Rough figures, taken from calculations and perturbed at random

A Ca_Hf-Y_Hf pair in m-HfO2 was studied in approximate HSE06 hybrid DFT, where its pair binding energy for EF at midgap (energy cost of separating the pair) equals -0.11 eV.